Estimates for ideal, clean interfaces

When the cubic RuSi(100)/cubic BaZrO3(100) interface is calculated with ML-estimated r²SCAN+rVV10, the work of interfacial separation is 1.6 J m⁻².

We ran ML-estimated r²SCAN+rVV10 on P63/mmc Ru(0001) on P63/mcm Ti5Si3(0001) and found that its work of interfacial separation is 5.4 J m⁻².

We ran ML-estimated r²SCAN+rVV10 on the GdFeO3-type SrRuO3(010)/Nowotny–Juza LiZnP(110) interface (remark: this method failed a lab check: work of separation) and found that its work of interfacial separation is 1.7 J m⁻².

We ran ML-estimated r²SCAN+rVV10 on the cubic HfW2(110)/cubic CdTe(110) interface (remark: this method failed a lab check: work of separation) and found that its work of interfacial separation is 2.1 J m⁻².

We ran ML-estimated r²SCAN+rVV10 on the monoclinic Zn3Mo2O9(001)/rhombohedral RbYS2(0001) interface and found that its work of interfacial separation is 0.5 J m⁻².

When a Ba(110)/In2O3(01−12) (corundum structure) stack is calculated with ML-estimated r²SCAN+rVV10 (remark: this method failed a lab check: a work of adhesion's change between two substrates), the work of separation (WoS) is 2.6 J m⁻².

We ran ML-estimated r²SCAN+rVV10 on P6/mmm YCo5(11-21) on R-3m KNdS2(0001) (remark: this method failed a lab check: work of separation) and found that its work of interfacial separation is 0.5 J m⁻².

We ran ML-estimated r²SCAN+rVV10 on the orthorhombic CrB(111)/tetragonal Nb3B2(110) interface and found that its work of interfacial separation is 4.8 J m⁻².

We ran ML-estimated r²SCAN+rVV10 on the tetragonal SrMoO4(001)/NaCl-type TbN(100) interface and found that its work of interfacial separation is 0.9 J m⁻².

We ran ML-estimated r²SCAN+rVV10 on the tetragonal Mo2N(001)/cubic SrZrO3(100) interface (remark: this method failed a lab check: work of separation) and found that its work of interfacial separation is 2.6 J m⁻².

When the orthorhombic SiS2(110)/monoclinic InGa3N4(010) [wurtzite (11-20)] interface is calculated with ML-estimated r²SCAN+rVV10, the work of interfacial separation is 0.3 J m⁻².

When the tetragonal ZnSiAs2(110)/cubic KZnF3(110) interface is calculated with ML-estimated r²SCAN+rVV10, the work of interfacial separation is 1 J m⁻².

We ran ML-estimated r²SCAN+rVV10 on the trigonal Sb2Te(0001)/CsCl-type TiTc(110) interface and found that its work of interfacial separation is 2.4 J m⁻².

We ran ML-estimated r²SCAN+rVV10 on Fm-3m Cu(111) on R-3c Fe2O3(0001) (remark: this method failed a lab check: work of separation) and found that its work of interfacial separation is 1.7 J m⁻².

We ran ML-estimated r²SCAN+rVV10 on the hexagonal CrSb(10-10)/hexagonal WC(10-10) interface and found that its work of interfacial separation is 2.4 J m⁻².

We ran ML-estimated r²SCAN+rVV10 on the B1 MgO(100)/orthorhombic Li2PdO2(001) interface and found that its work of interfacial separation is 1.1 J m⁻².

When the cubic C(100)/scheelite HfGeO4(001) interface is calculated with ML-estimated r²SCAN+rVV10, the work of interfacial separation is 3 J m⁻².

We ran ML-estimated r²SCAN+rVV10 on the hexagonal Hf2S(10-12)/tetragonal NbTe4(100) interface and found that its work of interfacial separation is 2.4 J m⁻².

When the orthorhombic Ru5Si3(110)/A15 Cr3Si(110) interface is calculated with ML-estimated r²SCAN+rVV10, the work of interfacial separation is 5.8 J m⁻².

When the rhombohedral Y2C(0001)/orthorhombic HfSi(110) interface is calculated with ML-estimated r²SCAN+rVV10, the work of interfacial separation is 2.1 J m⁻².

We ran ML-estimated r²SCAN+rVV10 on Pt(111) on Ta2C(0001) (anti-CdI2 structure) (remark: this method has passed no lab check, and failed one on pairs that react) and found that its work of separation (WoS) is 6.2 J m⁻².

We ran ML-estimated r²SCAN+rVV10 on a Be(0001)/NiSi(210) (MnP type) stack (remark: this method has passed no lab check, and failed one on pairs that react) and found that its work of separation (WoS) is 3 J m⁻².

When the orthorhombic V3B4(001)/orthorhombic Nb2C(201) interface is calculated with ML-estimated r²SCAN+rVV10, the work of interfacial separation is 5.7 J m⁻².

We ran ML-estimated r²SCAN+rVV10 on Pm-3m Sr3SnO(100) on P-31m CaSb2O6(10-12) (remark: this method failed a lab check: work of separation) and found that its work of interfacial separation is 2.6 J m⁻².

We ran ML-estimated r²SCAN+rVV10 on F-43m GaP(100) on R3c BiFeO3(11-20) and found that its work of interfacial separation is 1.6 J m⁻².

We ran ML-estimated r²SCAN+rVV10 on the cubic perovskite SrMnO3(100)/orthorhombic BaCO3(101) interface and found that its work of interfacial separation is 1.2 J m⁻².

We ran ML-estimated r²SCAN+rVV10 on Ccce AuSn4(001) on Im-3m W(100) and found that its work of interfacial separation is 3.3 J m⁻².

We ran ML-estimated r²SCAN+rVV10 on the rhombohedral Y2C(0001)/cubic ScNiBi(110) interface (remark: this method failed a lab check: work of separation) and found that its work of interfacial separation is 2.2 J m⁻².

We ran ML-estimated r²SCAN+rVV10 on the loellingite FeAs2(010)/cubic Rb2S(110) interface and found that its work of interfacial separation is 0.4 J m⁻².

We ran ML-estimated r²SCAN+rVV10 on the MgCu2-type YPt2(110)/hexagonal Ta4AlC3(0001) interface and found that its work of interfacial separation is 4.2 J m⁻².

When a Cr(110)/GaN(11−20) (wurtzite type) stack is calculated with ML-estimated r²SCAN+rVV10 (remark: this method failed its lab check), the work of separation (WoS) is 2.9 J m⁻².

When the face-centered cubic Al(100)/hexagonal Ru(0001) interface is calculated with ML-estimated r²SCAN+rVV10, the work of interfacial separation is 4.5 J m⁻².